All values below are estimates from a machine-learned model of what the named method would give, not calculations or measurements. Some random noise has been added.

The ML-r²SCAN+rVV10 value of the separation energy per unit area (after relaxation, impurity kept on the side that minimizes the energy) for the Ag (001)-on-Mo2N (001) (anti-anatase type) interface carrying 4.2 atoms of Mn per square nanometre (remark: this method has passed no lab check, and failed one on pairs that react) is 2.5 J m⁻².
Within the ML-DFT-r2SCAN approximation, the interfacial work of separation for the Ag (111)/Ni2Si (210) (Co2Si type) boundary decorated with an amount of Cr equivalent to 3/4 ML (remark: not checked against measurements) takes the value about 1.9 J m⁻².
Property: solute segregation energy (energy with the dopant at its preferred interface site less that with it in the semiconductor); system: substitutional As at an interface site in the TaGe2 (CrSi2 type)/Ge (111) stack (remark: an idealized interface); ML-DFT-r2SCAN value: -1.23 eV.
For the complex formed by Se at the S position and an O interstitial in zincblende zinc monosulfide, the ML-DFT-HSE06 E_bind (neutral pair from neutral constituents, energy cost of separating the pair) is 0.3 eV.
For a single BiV defect in Ge (germanium) with a single Mo interstitial attached, we find the ML-DFT-HSE06 neutral-interstitial binding energy to be 2.73 eV.
When one Al atom in an interstitial position at the interface of Pb on Si (110) (remark: an idealized interface) is treated with ML-DFT-r2SCAN, the minimum segregation energy (interface minus semiconductor interior, at the most favourable site) is -2.6 eV.
For calcium-site silicon neighboring interstitial fluorine in CaF₂ (Fm3̄m), we find the ML-DFT-HSE06 pair binding energy (positive if bound) for neutral pair from neutral constituents to be 6.99 eV.
Q: What is the ML-DFT-HSE06 Eb (energy cost of separating the pair) for neutral defects for a complex of an O interstitial and an O-for-C substitution in 4H-SiC? A: about 4.3 eV.
We consider the In (101)/TaN-terminated Ta2N (11-21) (ε-Fe2N type) interface after the addition of Cr at a coverage of 3/4 ML (remark: this method has passed no lab check, and failed one on pairs that react), for which the ML-r²SCAN+rVV10 interfacial work of separation (both surfaces relaxed, impurity retained by the one that binds it more strongly) is 2.8 J m⁻².
